Rough figures, taken from calculations and perturbed at random

Formula, Case, Functional, Remark, (1+/2+) defect level above the top of the valence band [eV]
ferroelectric orthorhombic HfO2, La–H complex (La_Hf–H_i), approximate hybrid DFT (HSE06), the host may rearrange around La_Hf–H_i(+2), 0.1